Estimated by a model fitted to DFT

compound; space group; system; theory; remark; result
diamond; -; extra Mn atom between lattice sites as a nearest neighbour of a single B atom replacing C; ML-HSE06; shallow levels aren't counted; CBM-referenced depth of ε(+1/0) 2.16 eV
rutile GeO2; -; nearest-neighbor pair of a Cr_i interstitial and substitutional In on the Ge sublattice; surrogate HSE06; shallow levels aren't counted; +2/+1 thermodynamic level below the CBM 2 eV
diamond cubic Si; Fd-3m; one F atom in an interstitial position and Na at an interstitial site on neighbouring sites; estimated HSE06; shallow levels aren't counted; energy of the +2/0 transition below the conduction band bottom 0.82 eV
zinc-blende GaAs; -; substitutional Hf on the Ga sublattice next to substitutional S on the As sublattice; ML-predicted HSE06; shallow levels aren't counted; +2/0 level below the conduction band minimum 0.31 eV
rutile TiO2; P42/mnm; C at a site normally held by O and the Ba_Ti substitutional defect side by side; ML-predicted HSE06; shallow levels aren't counted; +4/+2 transition level relative to the CBM (downward) 1.11 eV
wurtzite AlN; -; Fe on Al's site next to a vacancy of N; ML-HSE06; shallow levels aren't counted; depth of the 0/-1 level below the CBM 1.38 eV
α-quartz SiO2; P3221; F replacing an O atom next to a Na_i interstitial; surrogate HSE06; shallow levels aren't counted; ε(0/-2) measured down from the conduction band edge 0.19 eV
monoclinic HfO2; -; Nb substituting for Hf next to W at a site normally held by Hf; surrogate HSE06; shallow levels aren't counted; +3/+2 thermodynamic level below the CBM 3.02 eV
α-stannous oxide; P4/nmm, No. 129; complex of a hydrogen interstitial and a vanadium interstitial; estimated HSE06 hybrid DFT; shallow levels aren't counted; transition level (+4/+2) below E_c 0.47 eV
bixbyite In2O3; Ia-3; interstitial Be next to interstitial vanadium (V, which isn't a vacancy); estimated DFT-HSE06; shallow levels aren't counted; (+5/+4) defect level below the bottom of the conduction band 1.04 eV
monoclinic ZrO2; P21/c; Re at a Zr site next to a Te atom occupying an O site; estimated HSE06; shallow levels aren't counted; energy of the +7/+5 transition below the conduction band bottom 4.52 eV
rutile SnO2; -; interstitial Cr next to interstitial N; estimated HSE06; shallow levels aren't counted; CBM-referenced depth of ε(+5/+4) 2.46 eV
beta-Si3N4; -; Mg on Si's site next to Ta on Si's site; estimated HSE06; shallow levels aren't counted; charge transition level (-1/-2) below the conduction band minimum 0.8 eV
α-Al2O3; -; nearest-neighbour pair of Fe substituting for Al and Ge on the Al sublattice; surrogate HSE06; shallow levels aren't counted; +2/+1 thermodynamic level below the CBM 7.46 eV
wurtzite ZnO; P63mc; Sn occupying one Zn site and the C_O substitutional defect on neighbouring sites; surrogate HSE06; shallow levels aren't counted; depth of the +2/+1 level below the CBM 1.8 eV
orthorhombic Si2N2O; -; interstitial Cu adjacent to Se on the N sublattice; ML-predicted HSE06; shallow levels aren't counted; transition level below conduction band (+3/+2) 6.57 eV
4H-SiC; -; interstitial N atom paired with interstitial K at nearest-neighbour distance; ML-HSE06; shallow levels aren't counted; energy of the +1/0 transition below the conduction band bottom 1.85 eV
crystalline InGaZnO4, with Ga and Zn ordered in rows; -; Ga_O-Hf_Zn pair; ML-predicted HSE06; shallow levels aren't counted; charge transition level (+3/+2) below the conduction band minimum 1.49 eV
HfZrO4; Pc; complex of Y substituting for Hf and a vacant Zr site, an ordered alloy; surrogate HSE06; shallow levels aren't counted; depth of the -3/-5 level below the CBM 3.39 eV
fluorite CaF2; -; substitutional carbon on the fluorine sublattice next to a Mg_Ca substitution; estimated HSE06; shallow levels aren't counted; distance of the +5/+3 level below the conduction band 6.09 eV
β-Ga2O3; C2/m; Ta on Ga's site next to interstitial H; estimated HSE06; shallow levels aren't counted; depth of the +2/+1 level below the CBM 0.84 eV
cuprite (Cu2O); -; Al_Cu-Sn_Cu complex; ML-predicted HSE06; shallow levels aren't counted; E_C − ε(0/-1) 0.06 eV
bixbyite Y2O3; -; I occupying one O site paired with one Zr atom in place of a host Y atom at nearest-neighbour distance; surrogate HSE06; shallow levels aren't counted; +4/+3 level below the conduction band minimum 5.38 eV
wurtzite GaN; -; one Hf atom in place of a host Ga atom with a single P atom replacing Ga as its nearest neighbour; ML-estimated HSE06; shallow levels aren't counted; transition level below conduction band (+3/+1) 0.87 eV
zinc-blende AlAs; F-43m; 1NN complex of Ba at a site normally held by Al with Ti at a site normally held by Al; ML-estimated HSE06; shallow levels aren't counted; 0/-1 transition level relative to the CBM (downward) 0.64 eV